Machine-learning estimates, not calculations

crystal, symmetry, system, functional, remark, result
BAs, -, "mobile interstitial H in the +1 charge state, zinc-blende", ML-predicted HSE06, -, kinetic barrier to long-range diffusion 0.67 eV
monoclinic HfO2, -, Sc on Hf's site next to Se on O's site, ML-predicted HSE06, -, binding energy for all-neutral constituents 1.69 eV
rutile GeO2, -, 1NN complex of As substituting for Ge with one Se atom in place of a host O atom, surrogate HSE06, shallow levels aren't counted, thermodynamic +3/+2 level above the valence band 0.35 eV
"Hf0.5Zr0.5O2 in hafnia's polar orthorhombic form, with Hf and Zr in alternate (001) planes", -, Sr-on-Hf substitution next to the Ag-on-Zr substitution, ML-HSE06, shallow levels aren't counted, "-3/-4 level, VBM-referenced 2.1 eV"
bixbyite In2O3, -, +2 state of interstitial Se, ML-estimated r2SCAN, -, kinetic barrier to long-range diffusion 1.36 eV
MgO, Fm-3m, As on O's site next to Mg on O's site, surrogate HSE06, shallow levels aren't counted, ε(+4/+3) above the valence band maximum 1.41 eV
diamond, -, 1NN complex of B occupying one C site with a single Si atom replacing C, surrogate HSE06, -, binding energy (positive if they attract) (Fermi level at the valence band's top) 0.58 eV
4H-SiC, -, 0 state of the interstitial Cu atom, estimated HSE06, -, migration barrier 0.99 eV
germanium, -, Au atom occupying a Ge site paired with Sb replacing a Ge atom, estimated HSE06, -, binding energy when E_F lies at the conduction band's bottom 0.78 eV
wurtzite ZnO, -, Re on the Zn site paired with a Sn_Zn substitution, ML-predicted HSE06, -, complex binding energy for total charge +3 -0.82 eV
Ni, Fm-3m, "Sc migration by the vacancy mechanism, fcc, on Ni's site, paired with a vacancy of Ni", ML-r2SCAN, -, migration energy 1.38 eV
Rh, Fm-3m, "zirconium hopping via vacancies, fcc, on Rh's site, paired with a vacancy of Rh", estimated r2SCAN, -, migration barrier 1.93 eV
zinc-blende GaP, F-43m, Ca on Ga's site next to interstitial H, ML-HSE06, -, binding energy of the complex formed via Ca_Ga(-1) + H_i(-1) → Ca_Ga–H_i(-2) -0.19 eV
InGaZnO4, P2/m, "complex of Ga substituting for Zn and an extra, interstitial H atom, an ordered alloy", estimated HSE06, -, binding energy of the pair in charge state +2 -0.49 eV
α-Al2O3, -, substitutional Hf on the Al site immediately neighbouring interstitial N, ML-predicted HSE06, -, association energy for Hf_Al(+1) + N_i(+1) → Hf_Al–N_i(+2) -0.04 eV
hexagonal BN, -, Y_B substitutional defect next to Sc occupying one B site, ML-HSE06, -, neutral binding energy 0.52 eV
ZnSe, F-43m, "S hopping via vacancies, zinc-blende, on Se's site, paired with a vacancy of Se, charge +2", ML-r2SCAN, -, energy barrier for diffusion (excluding formation) 1.57 eV
diamond cubic Si, Fd-3m, V_Si-N_i complex, ML-predicted HSE06, -, binding energy (positive if they attract) (v_Si(0) + N_i(0) → v_Si–N_i(0)) 2.83 eV
zinc-blende CdTe, -, Hf on Cd's site next to S on Te's site, surrogate HSE06, -, charge-conserving binding energy for Hf_Cd(0) + S_Te(0) → Hf_Cd–S_Te(0) 0.26 eV
fluorite CeO2, -, complex of a single N atom replacing O and La at a site normally held by Ce at nearest-neighbour separation, ML-predicted HSE06, shallow levels aren't counted, (+6/+4) level measured from the valence band maximum 0.68 eV
monoclinic ZrO2, P21/c, one Mn atom in an interstitial position and Ca at a site normally held by Zr side by side, ML-predicted HSE06, shallow levels aren't counted, +3/+2 level relative to the VBM 0.2 eV
beta-Ga2O3, -, substitutional La on the Ga site with interstitial Li as its nearest neighbour, surrogate HSE06, -, binding energy for E_F pinned at the host's own trapped hole's level -0.07 eV
rutile TiO2, -, Hf at a Ti site beside Ag on the Ti site, estimated HSE06, shallow levels aren't counted, ε(-1/-3) − E_V 1.13 eV
β-Si3N4, -, C replacing a N atom paired with Ga substituting for Si, surrogate HSE06, shallow levels aren't counted, +2/+1 charge-state transition energy above the VBM 0.01 eV